cubic Cr(100)/monoclinic ZnAs2(100) was studied in ML-r2SCAN+rVV10 (remark: this method failed a lab check), where its ideal work of separation (W_sep) equals 1.78 J m⁻².